These calculated values have been blurred a little, so none is exact.

The approximate r2SCAN+rVV10 with HSE06 band edges value of the valence-band edge of InSe above that of PtTeSe for PtTeSe/InSe bilayer (remark: this method failed a lab check: barrier for holes) is -0.69 eV.
The approximate r2SCAN+rVV10 with HSE06 band edges result for the valence-band edge of MoSTe above that of PtS2 of PtS2/MoSTe bilayer (remark: this method failed a lab check: barrier for holes) is 1.9 eV.
Within approximate r2SCAN+rVV10 with HSE06 band edges, the valence-band edge of ZrSSe above that of WSeTe for WSeTe on ZrSSe (remark: unreliable, as it has next to no gap; this method failed a lab check: barrier for holes) comes to about -1.3 eV.
Approximate r2SCAN+rVV10 with HSE06 band edges predicts the valence-band edge of PdS2 above that of Bi2Te2S for Bi2Te2S on PdS2 (remark: this method failed a lab check: barrier for holes) to be about -0.17 eV.
The approximate r2SCAN+rVV10 with HSE06 band edges data give the valence-band edge of HfNCl above that of PtO2 for PtO2 on HfNCl (remark: this method failed a lab check: barrier for holes) as about 1.10 eV.
The approximate r2SCAN+rVV10 with HSE06 band edges prediction for the valence-band edge of WS2 above that of YOI of YOI/WS2 bilayer (remark: this method failed a lab check: barrier for holes) is 0.65 eV.
Property: valence-band edge of PtTe2 above that of WSeTe; system: WSeTe/PtTe2 bilayer (remark: this method failed a lab check: barrier for holes); approximate r2SCAN+rVV10 with HSE06 band edges value: about -0.02 eV.
